Surrogate-model predictions

With ML-predicted r2SCAN, we obtain for interstitial W atoms, q = 0 in polar orthorhombic HfO2 a hopping barrier for long-range diffusion of 2.2 eV.
Calculations on an interstitial H atom paired with an interstitial vanadium atom in α-quartz GeO2 [#152] with ML-HSE yield a pair binding energy ((H_i–vanadium_i)• from H_i• + vanadium_i×, energy cost of separating the pair) of 1.48 eV.
Calculations on P atom at an interstitial site carrying total charge -1 in ZnO (wurtzite) with ML-estimated HSE06 yield a long-range migration barrier of 1.17 eV.
With ML-r2SCAN, we obtain for the Cl_O-V_O pair [+1] in rock-salt MgO a migration barrier of 4.73 eV.
Calculations on the Be_Mo-Be_Mo complex in 2H-MoS2 [P63/mmc] with surrogate HSE06 (remark: shallow levels aren't counted) yield a E_C − ε(-2/-3) of 0.41 eV.
Calculations on interstitial carbon beside substitutional selenium on the nitrogen sublattice in β-Si3N4 [P63/m] with ML-predicted HSE06 yield a binding energy for all-neutral constituents of 2.62 eV.
Calculations on the nearest-neighbour pair of an extra Ni atom between lattice sites and a vacancy on the As sublattice in zinc-blende GaAs with ML-estimated HSE06 (remark: shallow levels aren't counted) yield a position of the 0/-1 level above the VBM of 0.77 eV.
Calculations on the Be_Al-N_i pair in wurtzite AlN with ML-estimated HSE06 yield a binding energy for all-neutral constituents of 2.89 eV.
With ML-HSE06, we obtain for the N vacancy and the Ga-on-B substitution on neighbouring sites in cubic BN a binding energy for Ga_B(0) + v_N(+1) → Ga_B–v_N(+1) of 2.04 eV.
Calculations on interstitial ruthenium diffusion in ZnTe [F-43m] (zinc-blende, charge 0) with ML-estimated HSE06 yield a migration barrier of 0.73 eV.
Calculations on Sb substituting for Zr immediately neighbouring F occupying one O site in HfZrO4 [Pc] (an ordered alloy) with surrogate HSE06 yield a binding energy of the complex formed via F_O(-1) + Sb_Zr(-2) → F_O–Sb_Zr(-3) of 0.96 eV.
With ML-estimated HSE06, we obtain for N on O's site next to N on O's site in cassiterite (SnO2) a binding energy (positive if they attract) (Fermi level at the conduction band's bottom) of -0.16 eV.
Calculations on Be on In's site next to Zr on In's site in bixbyite In2O3 with estimated HSE06 yield a binding energy with the Fermi level at the host's own trapped hole's level of -0.06 eV.
With ML-estimated HSE06, we obtain for a complex of carbon in place of one oxygen atom and an O_i interstitial in rutile TiO2 a fixed-charge binding energy for C_O(+2) + O_i(-2) → C_O–O_i(0) of 1.41 eV.
Calculations on the Bi_Ge-O_i pair in diamond-cubic Ge [Fd-3m] with ML-estimated HSE06 yield a reaction energy gain for Bi_Ge(+1) + O_i(0) → Bi_Ge–O_i(+1) of 0.01 eV.
Calculations on Nb interstitial [+3] in HfSiO4 [I41/amd] (zircon-type) with surrogate r2SCAN yield a migration barrier of 0.71 eV.